Crystal & Space group & Case & Functional & Formation energy [eV] \\
\hline
SrAgCd$_4$ & No. 63 & neutral v$_{\mathrm{Cd}}$, under cadmium-rich conditions & ML-r2SCAN & 0.70 \\